## SrMg$_2$(331) surface (space group Fd$\bar{3}$m, no. 227)
ML-DFT-r2SCAN results
work function: 2.9 eV

## interface of KTaO$_3$ with LaAlO$_3$ grown on LaAl$_{0.75}$Sc$_{0.25}$O$_3$(001)
an ML model of a dielectric-dependent hybrid with spin–orbit coupling results
remark: this method failed a lab check
electron barrier from the first layer into the second: 1.9 eV